Estimates only: a machine-learned model predicted what each named method would give, and no value below is a calculation or measurement. Some random noise has been added.

What does ML-predicted HSE06 give for the interstitial detachment energy (cost of moving the added interstitial far from the cluster, all species neutral) of a vacancy whose nearest neighbours include three S in Si-I after capturing a single ruthenium interstitial? 1.8 eV.
In ML-predicted r2SCAN, the relaxed separation energy per unit area associated with Cr(110) in contact with rock salt-type NbN(001) across an interface containing a sheet density of 6.9e14 boron atoms per cm² (remark: not checked against measurements) is 3.5 J/m^2.
We consider Au(111) on MnP-type PdSi(111) with oxygen at a coverage of 2/3 ML between them (remark: this method has passed no lab check, and failed one on pairs that react), for which the ML-predicted r2SCAN+rVV10 work of separation (relaxed, with the impurity staying on whichever surface gives the lower energy) is 0.6 J/m^2.
The ML-predicted HSE06 result for the pair binding energy of an adsorbed sulfur atom adjacent to an adsorbed titanium atom in monolayer MoSe₂ (remark: all defects neutral) is 3.53 eV.
With the ML-predicted r2SCAN functional, the interfacial segregation energy (energy at the preferred interface site, taking the semiconductor interior as zero) for interstitial vanadium located at the Si(100)/AuAl₂ (fluorite type) boundary (remark: an idealized interface) works out to -2.6 eV.
